Surrogate-model predictions

{"formula": "Im-3m Na(111) on R-3m Ti5Al2C3(0001)", "xc": "estimated r2SCAN+rVV10", "work of separation [J/m²]": 1.21}
{"formula": "P42/m PdS(101) on F-43m TbNiSb(110)", "xc": "estimated r2SCAN+rVV10", "work of separation [J/m²]": 2.34}
{"formula": "film of TiAlN2 (001) (P4/mmm) [rock salt (100)] on ScPt3 (111) (Pm-3m)", "xc": "estimated r2SCAN+rVV10", "work of separation [J/m²]": 3.18}
{"formula": "film of TiH2 (101) (I4/mmm) on Nb3Au (110) (Pm-3n)", "xc": "estimated r2SCAN+rVV10", "work of separation [J/m²]": 3.33}
{"formula": "film of SiTe2 (0001) (P-3m1) on TmIn3 (111) (Pm-3m)", "xc": "estimated r2SCAN+rVV10", "work of separation [J/m²]": 1.08}
{"formula": "I4/mmm NbGa3(101) on Fm-3m Th(111)", "xc": "estimated r2SCAN+rVV10", "work of separation [J/m²]": 2.97}
{"formula": "Pb (001)/NaTaO3 (120) interface", "xc": "estimated r2SCAN+rVV10", "remark": "this method failed a lab check: a work of adhesion's change between two substrates", "work of separation [J/m²]": 0.36}
{"formula": "film of ThIr5 (11-21) (P6/mmm) on MgB2 (0001) (P6/mmm)", "xc": "estimated r2SCAN+rVV10", "work of separation [J/m²]": 4.92}
{"formula": "film of CsPbBr3 (100) (Pm-3m) on LaAlO3 (01-12) (R-3c)", "xc": "estimated r2SCAN+rVV10", "work of separation [J/m²]": 1.08}
{"formula": "film of TiAlN2 (001) (P4/mmm) [rock salt (100)] on TmMg (100) (Pm-3m)", "xc": "estimated r2SCAN+rVV10", "work of separation [J/m²]": 2.29}
{"formula": "film of PtAl (110) (P2_13) on Sr2Nb5O9 (001) (P4/mmm)", "xc": "estimated r2SCAN+rVV10", "work of separation [J/m²]": 2.04}
{"formula": "film of LaMg (100) (Pm-3m) on LiH (100) (Fm-3m)", "xc": "estimated r2SCAN+rVV10", "remark": "this method failed a lab check: work of separation", "work of separation [J/m²]": 0.43}
{"formula": "Fm-3m TiN(100) on Pnnm NiSb2(101)", "xc": "estimated r2SCAN+rVV10", "work of separation [J/m²]": 0.95}
{"formula": "Fm-3m CoSi2(111) on F-43m ZnS(111)B", "xc": "estimated r2SCAN+rVV10", "remark": "this method failed a lab check: work of separation", "work of separation [J/m²]": 1.07}
{"formula": "film of Co2Si (001) (Pnma) on Th (100) (Fm-3m)", "xc": "estimated r2SCAN+rVV10", "work of separation [J/m²]": 3.81}
{"formula": "film of V3B2 (110) (P4/mbm) on NbAu2 (10-10) (P6/mmm)", "xc": "estimated r2SCAN+rVV10", "work of separation [J/m²]": 5.05}
{"formula": "film of Mo2B (001) (I4/mcm) on YNi2 (100) (Fd-3m)", "xc": "estimated r2SCAN+rVV10", "work of separation [J/m²]": 4.3}
{"formula": "film of Tc (10-10) (P6_3/mmc) on TiH2 (101) (I4/mmm)", "xc": "estimated r2SCAN+rVV10", "work of separation [J/m²]": 3.64}
{"formula": "film of Cu (100) (Fm-3m) on CaPdF6 (10-11) (R-3)", "xc": "estimated r2SCAN+rVV10", "remark": "this method failed a lab check: work of separation", "work of separation [J/m²]": 2.47}
{"formula": "Pm-3m YMg(110) on Pnma NiSi(001)", "xc": "estimated r2SCAN+rVV10", "work of separation [J/m²]": 2.99}
{"formula": "film of MoO2 (101) (P4_2/mnm) on BaNiO3 (10-10) (P6_3/mmc)", "xc": "estimated r2SCAN+rVV10", "remark": "this method failed a lab check: work of separation", "work of separation [J/m²]": 1.27}
{"formula": "film of BiNbO4 (010) (Pnna) on CaF2 (110) (Fm-3m)", "xc": "estimated r2SCAN+rVV10", "work of separation [J/m²]": 0.63}
{"formula": "film of TmOI (001) (P4/nmm) on CaMoO4 (001) (I4_1/a)", "xc": "estimated r2SCAN+rVV10", "work of separation [J/m²]": 0.3}
{"formula": "film of YAg (111) (Pm-3m) on Mg4Nb2O9 (0001) (P-3c1)", "xc": "estimated r2SCAN+rVV10", "remark": "this method failed a lab check: work of separation", "work of separation [J/m²]": 2.2}
{"formula": "film of Ag (100) (Fm-3m) on ZnFe2O4 (100) (Fd-3m)", "xc": "estimated r2SCAN+rVV10", "remark": "this method failed a lab check: work of separation", "work of separation [J/m²]": 1.45}
{"formula": "P-6m2 LiPd(10-10) on Pmc21 ScAlN2(110) [wurtzite (10-10)]", "xc": "estimated r2SCAN+rVV10", "remark": "this method failed a lab check: work of separation", "work of separation [J/m²]": 2.29}
{"formula": "Pd (111)/ScB2 (10−11) interface", "xc": "estimated r2SCAN+rVV10", "remark": "this method has passed no lab check, and failed one on pairs that react", "work of separation [J/m²]": 3.94}
{"formula": "film of ThTe (110) (Pm-3m) on SrNbO3 (010) (Pnma)", "xc": "estimated r2SCAN+rVV10", "work of separation [J/m²]": 1.86}
{"formula": "Sc (0001)/KMgF3 (110) interface", "xc": "estimated r2SCAN+rVV10", "remark": "this method failed a lab check: a work of adhesion's change between two substrates", "work of separation [J/m²]": 1.14}
{"formula": "film of ScAl3 (111) (Pm-3m) on La (0001) (P6_3/mmc)", "xc": "estimated r2SCAN+rVV10", "work of separation [J/m²]": 2.06}
{"formula": "film of Ti6O (0001) (P-31c) on GdAlO3 (110) (Pnma)", "xc": "estimated r2SCAN+rVV10", "remark": "this method failed a lab check: work of separation", "work of separation [J/m²]": 3}
{"formula": "film of YAg (111) (Pm-3m) on ZnCN2 (110) (I-42d)", "xc": "estimated r2SCAN+rVV10", "remark": "this method failed a lab check: work of separation", "work of separation [J/m²]": 1.53}